## KNaSb2Se2S2 in P1, (100) surface
ML-r²SCAN+rVV10 results
ionization potential (IP): 5.27 eV

## MnHf2TaN5 in P-1, (1-10) surface
ML-r²SCAN results
ionization potential (IP): 3.90 eV

## Ca2GaAgAs4Se10 in Cmc21, (110) surface
ML-r²SCAN results
ionization potential (IP): 5.39 eV

## YNaSi2O6 in C2/c, (111) face
ML-r²SCAN results
ionization potential (IP): 6.11 eV

## PbCa2 in Fm-3m, (111) face
ML-r²SCAN results
ionization potential (IP): 2.89 eV

## MgRbAs in P-6m2, (0001) face
ML-r²SCAN+rVV10 results
ionization potential (IP): 1.31 eV

## Al3GaO6 in P-3m1, (01-12) face
ML-r²SCAN results
ionization potential (IP): 6.83 eV

## MoP2Se6 in Fdd2, (010) face
ML-r²SCAN results
ionization potential (IP): 5.55 eV

## K2TlGaTe4 in I-42m, (111) surface
ML-r²SCAN+rVV10 results
ionization potential (IP): 4.76 eV

## TiLi2Cs2S4 in P4_2/mcm, (112) face
ML-r²SCAN+rVV10 results
ionization potential (IP): 4.57 eV

## NH4SrCl3 in Pmc21, (010) surface
ML-r²SCAN results
ionization potential (IP): 7.32 eV

## Cd6Te5Se in P31m, (0001) face
ML-r²SCAN+rVV10 results
ionization potential (IP): 5.61 eV

## Hf2YCsO6 in P-31m, (10-10) face
ML-r²SCAN results
ionization potential (IP): 5.11 eV

## TiYbSbO6 in P312, (0001) face
ML-r²SCAN results
ionization potential (IP): 7.56 eV

## Os2Fe2Li2O9 in P-3c1, (0001) face
ML-r²SCAN results
ionization potential (IP): 4.89 eV

## BeMgSi2N4 in I-4, (100) face
ML-r²SCAN results
ionization potential (IP): 4.88 eV

## MnLu4S7 in C2/m, (100) face
ML-r²SCAN results
ionization potential (IP): 5.49 eV

## AgGdO2 in P6_3/mmc, (10-10) face
ML-r²SCAN results
ionization potential (IP): 5.26 eV

## Al4CdSb4S in I-4, (120) face
ML-r²SCAN+rVV10 results
ionization potential (IP): 5.16 eV

## Sr2PBr in R-3m, (10-14) face
ML-r²SCAN+rVV10 results
ionization potential (IP): 3.61 eV

## MoBi4La6O18 in R-3, (0001) face
ML-r²SCAN results
ionization potential (IP): 4.60 eV

## SnPt3O8 in R-3m, (0001) face
ML-r²SCAN results
ionization potential (IP): 7.00 eV

## KYTeWO6 in P2_1, (001) face
ML-r²SCAN+U results
ionization potential (IP): 4.16 eV

## NaZn2O4B in P2_1/c, (11-1) face
ML-r²SCAN results
ionization potential (IP): 5.62 eV

## Ta4CdO11 in C2/m, (100) face
ML-r²SCAN results
ionization potential (IP): 7.23 eV

## LuLa3O6 in Ia-3, (111) face
ML-r²SCAN results
ionization potential (IP): 4.90 eV

## WZnYNaO6 in Pc, (011) face
ML-r²SCAN results
ionization potential (IP): 5.79 eV

## NaLi2PO4 in Pmn21, (010) surface
ML-r²SCAN results
ionization potential (IP): 6.10 eV

## RuSSe in P-1, (1-10) face
ML-r²SCAN results
ionization potential (IP): 5.10 eV

## AuBi3Ba12I14 in Pnma, (001) face
ML-r²SCAN+rVV10 results
ionization potential (IP): 3.38 eV

## LaKSe2 in R-3m, (0001) face
ML-r²SCAN+rVV10 results
ionization potential (IP): 2.67 eV

## CoO6C2 in Fmm2, (100) face
ML-r²SCAN results
ionization potential (IP): 7.59 eV